Surrogate-model predictions

1. CuAl$_2$ (101) [I4/mcm]/TaN (10$\bar{1}$1) [P$\bar{6}$m2]: ML-estimated r2SCAN+rVV10 work of separation 3.2 J/m²